LaZrC [C2/m] by ML-r2SCAN+rVV10 → predicted energy gap 0.00 eV
Tm2O3 [Immm], (011) surface by ML-r2SCAN+rVV10 (remark: 4f levels left out) → valence band maximum below the vacuum level 6.17 eV